According to ML-r2SCAN meta-GGA, Cs2ZrO3 in Pnma (temperature: 300 K) has a median lifetime (heat carriers) of 1.30 ps. At the ML-r2SCAN meta-GGA level, Mg2PdP2O7 in Imma (temperature: 300 K) shows a median lifetime (heat carriers) of 14.3 ps. At the ML-r2SCAN meta-GGA level, Rh2ZrS5 in C2/m (temperature: 300 K) shows a median lifetime (heat carriers) of 18.0 ps. According to ML-r2SCAN meta-GGA, BaCaPF in P4/nmm (temperature: 300 K) has a median lifetime (heat carriers) of 7.9 ps. At the ML-r2SCAN meta-GGA level, BaSbPO6 in Pc (at 300 K) shows a median lifetime (heat carriers) of 7.3 ps. At the ML-r²SCAN+rVV10 level, PCuSe2 in Pnma (temperature: 300 K) shows a median lifetime (heat carriers) of 12.8 ps. According to ML-r2SCAN meta-GGA, Mg4HgSe5 in I-4m2 (temperature: 300 K) has a median lifetime (heat carriers) of 6.1 ps. According to ML-r2SCAN meta-GGA, Ba4Y2TaAsO12 in P2_1/c (temperature: 300 K) has a median lifetime (heat carriers) of 5.9 ps.